Estimates, from a fitted model

Each compound, then its ML-estimated formation energy [eV/atom]
lanthanum neodymium titanium oxide La4.9Nd0.1Ti5O17.05 | -3.64
C2N3O | 0.26
silver hexafluorogermanate [No. 225] | -2.02
promethium phosphide PmP | -1.75
Li2ZnP4O12 | -2.47
tungsten oxide W2O | -0.60
AsSi2 | -0.12
PbS2 | -0.36